Approximate values from a learned model for real and hypothetical materials

formula  space group  theory  remark  result
Pmc2_1 AlGaN2 (100) [wurtzite (11-20)] with a Pm-3n Nb3Te (110) overlayer  -  ML-r²SCAN+rVV10 with HSE06 band edges  this method failed a lab check  Schottky barrier Φ_n 1.9 eV
Ca2Sc6Ge3  P-62m  ML-r²SCAN  -  E_f -0.6 eV/atom